Estimates, from a fitted model

For each compound: ML-estimated fundamental band gap [eV]; ML-estimated Debye temperature [K]; ML-estimated volume per atom [Å³]
Na3Br0.1N0.9 1.39 279 24.9
InAs0.33Sb0.67 0.11 218 32.0
As3Cd4 0.25 187 25.1
Mg0.08Ca0.92TiSiO5 (#14) 3.74 619 11.50
As2Cd4K4P6Sn3 1.18 225 26.3
Ag2Se2Sr 1.62 202 24.3
Cu1.9Zn0.1O 2.39 215 12.96
Li9N0.93S3.07 3.15 594 13.04
Lu0.56Er0.44VO4 3.65 410 13.03
Cs5F21Zr4 8.74 204 18.55
Pb0.32Pt0.08Ca0.3Sr0.3MoO4 2.85 316 14.17
Ni0.03Cu3.97As2O9 (#62) 2.66 386 11.92
As0.8S0.2 1.25 193 24.0
O20PY12 5.82 506 14.26
Se0.85S0.15 1.98 152 27.1
CrSeO 1.04 354 14.88
Cs2CdGe2S6 2.98 178 29.0
In4Se7Te4Zn5 1.85 200 27.7
MoO5Sr2 3.51 367 14.79
BaCeKS3 2.53 234 29.8
AgPPdSe4 1.56 156 24.0
DySbTe6Ti 0.15 177 29.4
Cs2Ba2Ge2O7 4.86 244 19.92
Ba1.9Pb0.1CoMoO6 1.70 384 13.28